A fitted model's guesses for possibly hypothetical materials (not simulated directly):

Crystal & Space group & System & Method & Result \\
\hline
CrWNiC & P6$_{3}$mc & neutral missing C atom, C-rich limit & ML-DFT-r2SCAN & formation energy E$_{f}$ 1.57 eV \\
titanium & P4$_{1}$32 & dilute Ag solute & ML-DFT-r2SCAN & heat of solution ΔH$_{sol}$ from the pure element 0.24 eV \\
tetragonal Cs₂PdI₂Br₄ & No. 139 & neutral palladium vacancy, Pd-rich chemical potentials & ML-r2SCAN+rVV10 & formation energy E$_{f}$ 2.69 eV \\
(010)-oriented Ti$_{2}$VO$_{5}$ surface & C2/c & from the bulk band edges & ML-r2SCAN+U & ionization potential (IP) 4.45 eV \\